Machine-learning estimates, not calculations

| compound | case | theory | remark | result |
|---|---|---|---|---|
| m-HfO2 | complex of a copper interstitial and a fluorine interstitial | ML-HSE06 | shallow levels aren't counted | +1/0 level relative to the VBM 2.62 eV |
| bixbyite Sc2O3 | +4 state of Zr_int | estimated r2SCAN | - | migration barrier 2.29 eV |